{"compound": "amorphous Hf58Mg24La13Ta5 oxide", "method": "ML-r2SCAN+rVV10", "remark": "a learned potential made the glass", "modulus of elasticity [GPa]": 129}